# Machine-learning estimates

| formula | functional | volumetric mass density [g cm⁻³] |
|---|---|---|
| amorphous La78Sb22 oxide | an ML model of a learned potential | 5.7 |
| Si₀.₈₆Ta₀.₁₄O₁.₅₈N₀.₃₂ glass | an ML model of a learned potential | 3.1 |
| amorphous Ti63Y33Si4 oxide | an ML model of a learned potential | 4.6 |
| Si₀.₆₇Mg₀.₃₃O₀.₉₆N₀.₄₇ glass | an ML model of a learned potential | 2.7 |
| Al₂₂Ga₁₆Ge₂₁Te₄₁ glass (at.%) | an ML model of a learned potential | 4.8 |
| Si₀.₇₅La₀.₂₅O₁.₄₆N₀.₂₈ glass | an ML model of a learned potential | 3.5 |
| Ge₃₈Si₁₁Sb₅Se₆S₄₀ glass (at.%) | an ML model of a learned potential | 3.4 |
| As₆Sb₁₁S₈₃ glass (at.%) | an ML model of a learned potential | 2.7 |